Neural-network predictions for known or invented materials

crystal	method	result
P63/mmc MoSe2(0001) on F-43m AlSb(110)	ML-r²SCAN+rVV10 with HSE06 band edges	ΔEv (MoSe2 relative to AlSb) -0.28 eV
BiOCl(001)/Ge2Sb2Te5(0001) stack	ML-r²SCAN+rVV10 with HSE06 band edges	ΔEv (BiOCl relative to Ge2Sb2Te5) -3.50 eV
Ba3TiS5(001)/hexagonal BN(0001) stack	ML-r²SCAN+rVV10 with HSE06 band edges	ΔEv (Ba3TiS5 relative to BN) 2.24 eV
KHgF3(110)/InGaAs2(001) [zincblende (100)] stack	ML-r²SCAN+rVV10 with HSE06 band edges	ΔEv (KHgF3 relative to InGaAs2) -1.87 eV
YAlO3(100)/InP(110) stack	ML-r²SCAN+rVV10 with HSE06 band edges	ΔEv (YAlO3 relative to InP) -2.96 eV
hexagonal MoS2(0001)/Si2N2O(100) stack, fit 4	ML-r²SCAN+rVV10 with HSE06 band edges	ΔEv (MoS2 relative to Si2N2O) 4.17 eV
In2O3(110)/CaGeN2(100) stack	ML-r²SCAN+rVV10 with HSE06 band edges	ΔEv (In2O3 relative to CaGeN2) -1.62 eV
TlBr(100)/ZrSe2(0001) stack	ML-r²SCAN+rVV10 with HSE06 band edges	ΔEv (TlBr relative to ZrSe2) 0.42 eV